Surrogate-model predictions

At the surrogate HSE06 hybrid DFT level, a nearest-neighbor Liᵢ–Nb_Hf pair in m-hafnium oxide shows an Eb for Nb_Hf⁻ + Liᵢ⁺ → (Nb_Hf-Liᵢ)⁰ (isolated defects minus complex) of 0.54 eV.

According to ML-predicted HSE06 hybrid DFT, a nearest-neighbor S_Te–S_Te pair in zinc-blende cadmium telluride (space group F4̄3m) has an Eb for Fermi level at the valence band maximum (isolated defects minus complex) of 0.03 eV.

According to surrogate HSE06 hybrid DFT, a nearest-neighbor Liᵢ–Liᵢ pair in wurtzite aluminum nitride (space group P6₃mc) has an Eb for neutral pair from neutral constituents (isolated defects minus complex) of 1.63 eV.

At the ML-estimated HSE06 hybrid DFT level, a nearest-neighbor Oᵢ–Nb_Al pair in corundum (alumina) shows an Eb for Fermi level in the middle of the gap (isolated defects minus complex) of 2.54 eV.

At the ML-HSE06 hybrid DFT level, a nearest-neighbor Liᵢ–Be_Si pair in beta-silicon nitride shows an Eb for Fermi level in the middle of the gap (isolated defects minus complex) of 2.14 eV.

At the surrogate HSE06 hybrid DFT level, a nearest-neighbor Ru_C–Ru_C pair in 4H-silicon carbide (space group P6₃mc) shows an Eb for Fermi level at the conduction band minimum (isolated defects minus complex) of 1.06 eV.

According to ML-HSE06 hybrid DFT, the vanadium interstitial neighboring a Ba dopant on a Mg site in periclase (magnesium oxide) has an Eb for Ba_Mg⁰ + vanadiumᵢ³⁺ → (Ba_Mg-vanadiumᵢ)³⁺ (isolated defects minus complex) of 0.21 eV.

At the ML-predicted HSE06 hybrid DFT level, a nearest-neighbor Liᵢ–I_As pair in zinc-blende gallium arsenide (space group F4̄3m) shows an Eb for I_As⁰ + Liᵢ⁺ → (I_As-Liᵢ)⁺ (isolated defects minus complex) of 0.14 eV.

At the estimated HSE06 hybrid DFT level, a nearest-neighbor Liᵢ–Mo_Ga pair in monoclinic gallium oxide shows an Eb for Fermi level at the host's own trapped hole's level (isolated defects minus complex) of -1.01 eV.

At the estimated HSE06 hybrid DFT level, a nearest-neighbor Beᵢ–P_Ge pair in diamond-cubic germanium (space group Fd3̄m) shows an Eb for neutral pair from neutral constituents (isolated defects minus complex) of 0.46 eV.

At the estimated HSE06 hybrid DFT level, a nearest-neighbor Feᵢ–P_C pair in cubic diamond (carbon) shows an Eb for P_C⁺ + Feᵢ⁺ → (P_C-Feᵢ)²⁺ (isolated defects minus complex) of -1.23 eV.

According to estimated HSE06 hybrid DFT, a nearest-neighbor Si_Mo–P_S pair in 2H-molybdenum disulfide has an Eb for P_S⁻ + Si_Mo⁰ → (P_S-Si_Mo)⁻ (isolated defects minus complex) of 0.43 eV.

According to ML-predicted HSE06 hybrid DFT, a nearest-neighbor Se_O–S_O pair in quartz (silica) (space group P3₂21) has an Eb for S_O⁰ + Se_O⁺ → (S_O-Se_O)⁺ (isolated defects minus complex) of 0.73 eV.

According to ML-HSE06 hybrid DFT, interstitial N next to interstitial Zn in ZnTe (space group F-43m) has an Eb for Nᵢ⁻ + Znᵢ⁰ → (Nᵢ-Znᵢ)⁻ (isolated defects minus complex) of 0.48 eV.

At the ML-estimated HSE06 hybrid DFT level, Hf on Ga's site next to a vacancy of Ga in wurtzite GaN (space group P63mc) shows an Eb for Hf_Ga⁺ + v_Ga³⁻ → (Hf_Ga-v_Ga)²⁻ (isolated defects minus complex) of 1.88 eV.

According to ML-predicted HSE06 hybrid DFT, a nearest-neighbor Nᵢ–Fᵢ pair in bixbyite indium oxide has an Eb for Fᵢ⁻ + Nᵢ²⁺ → (Fᵢ-Nᵢ)⁺ (isolated defects minus complex) of 1.14 eV.

According to estimated HSE06 hybrid DFT, a nearest-neighbor Y_Hf–B_Hf pair in HfZrO₄ (HZO) (space group Pc) (atomically ordered alloy) has an Eb for B_Hf⁺ + Y_Hf⁰ → (B_Hf-Y_Hf)⁺ (isolated defects minus complex) of 1.29 eV.

At the ML-predicted HSE06 hybrid DFT level, a nearest-neighbor Beᵢ–Ca_La pair in rhombohedral perovskite lanthanum aluminate shows an Eb for neutral pair from neutral constituents (isolated defects minus complex) of 4.62 eV.

At the ML-estimated HSE06 hybrid DFT level, N on O's site next to Zn on Si's site in Si2N2O (space group Cmc21) shows an Eb for neutral pair from neutral constituents (isolated defects minus complex) of 1.53 eV.

According to ML-estimated HSE06 hybrid DFT, a nearest-neighbor Nᵢ–S_O pair in wurtzite zinc oxide has an Eb for S_O²⁺ + Nᵢ²⁺ → (S_O-Nᵢ)⁴⁺ (isolated defects minus complex) of 0.52 eV.

At the surrogate HSE06 hybrid DFT level, a nearest-neighbor Oᵢ–Pd_Si pair in diamond cubic silicon (space group Fd3̄m) shows an Eb for Pd_Si⁺ + Oᵢ⁰ → (Pd_Si-Oᵢ)⁺ (isolated defects minus complex) of 0.36 eV.

At the ML-HSE06 hybrid DFT level, a nearest-neighbor Si_B–P_B pair in cubic boron arsenide (space group F4̄3m) shows an Eb for P_B⁰ + Si_B⁺ → (P_B-Si_B)⁺ (isolated defects minus complex) of 0.15 eV.

According to ML-HSE06 hybrid DFT, Cu on W's site next to O on S's site in 2H-WS2 (space group P63/mmc) has an Eb for Cu_W³⁻ + O_S⁰ → (Cu_W-O_S)³⁻ (isolated defects minus complex) of 0.19 eV.

At the ML-estimated HSE06 hybrid DFT level, a nearest-neighbor N_Si–C_Si pair in zinc-blende SiGe (space group F4̄3m) (atomically ordered alloy) shows an Eb for C_Si⁰ + N_Si⁻ → (C_Si-N_Si)⁻ (isolated defects minus complex) of 0.18 eV.